Surrogate-model predictions

| compound | symmetry | case | functional | migration barrier [eV] |
|---|---|---|---|---|
| diamond-cubic C | - | diffusion of the Te_C-v_C complex, -2 charge state | estimated DFT-r2SCAN | 9.89 |
| cuprite Cu2O | - | W diffusing interstitially, +3 charge state | surrogate DFT-r2SCAN | 1.03 |
| TiO2 | I41/amd | As migration by the vacancy mechanism, anatase, on O's site, paired with a vacancy of O, charge +1 | ML-predicted DFT-r2SCAN | 2.29 |
| fluorite-type CaF2 | - | Ta diffusing interstitially, +5 charge state | ML-DFT-r2SCAN | 3.51 |